Surrogate-model predictions

ML-estimated r²SCAN+rVV10 gives P4/mbm Nb3B2(111) on I4/mcm Zr2Ni(110) a W_sep of 4.54 J m-2. ML-estimated r²SCAN+rVV10 predicts that a trigonal Ni2In3(01-11)/cubic GdSb(100) stack has a W_sep of 1.5 J m-2. ML-estimated r²SCAN+rVV10 gives P63/mmc Be(10-10) on P63/mmc Tc(0001) a W_sep of 4.79 J m-2. ML-estimated r²SCAN+rVV10 predicts that an orthorhombic Sr2Nb2O7(010)/cubic Ge(100) stack has a W_sep of 0.41 J m-2. ML-estimated r²SCAN+rVV10 predicts that a tetragonal NbRu(111)/cubic MgAu(110) stack has a W_sep of 3.06 J m-2. ML-estimated r²SCAN+rVV10 predicts that a cubic Au(100)/tetragonal MoB(001) stack has a W_sep of 2.76 J m-2. ML-estimated r²SCAN+rVV10 gives Si3N4(10−10) (β-silicon nitride structure) covered by Ti(0001) (remark: this method failed its lab check) a W_sep of 3.96 J m-2. ML-estimated r²SCAN+rVV10 gives Cmcm Hf3AlN(001) on I41/amd YSi2(103) a W_sep of 2.48 J m-2. ML-estimated r²SCAN+rVV10 gives a cubic CaO(100)/orthorhombic CaSO4(001) stack a W_sep of 0.37 J m-2. ML-estimated r²SCAN+rVV10 predicts that YSi(010) (CrB type) covered by Co(0001) (remark: this method has passed no lab check, and failed one on pairs that react) has a W_sep of 2.71 J m-2. ML-estimated r²SCAN+rVV10 predicts that a cubic CdS(110)/trigonal CaMg2Bi2(0001) stack has a W_sep of 0.87 J m-2. ML-estimated r²SCAN+rVV10 gives MgB-terminated MgB2(10−14) (aluminium diboride type) covered by AgMg(110) (remark: this method has passed no lab check, and failed one on pairs that react) a W_sep of 1.94 J m-2. ML-estimated r²SCAN+rVV10 gives Pm-3m ErMg(111) on P-6m2 WN(10-10) a W_sep of 3.1 J m-2. ML-estimated r²SCAN+rVV10 gives a trigonal TiSe2(0001)/cubic Ir(111) stack a W_sep of 1.43 J m-2. ML-estimated r²SCAN+rVV10 gives Pm-3m HfRu(100) on Fd-3m HfW2(110) a W_sep of 5.58 J m-2. ML-estimated r²SCAN+rVV10 predicts that a cubic K2Se(111)/rhombohedral ZnPtF6(01-12) stack has a W_sep of 0.8 J m-2.